# Properties predicted by machine learning for known or invented materials (not first-principles results)

Task: estimate the ML-r²SCAN+rVV10 result for ThAg$_2$Fr$_2$Te$_4$ (#21).
Answer: effective mass of holes 0.73 m0

Q: What does ML-r²SCAN+rVV10 with HSE06 band edges give for cesium fluoride (100) on rhombohedral lanthanum aluminate (11$\bar{2}$0)?
A: The valence band offset ΔE$_v$ (positive if lower in LaAlO$_3$) is -1.79 eV.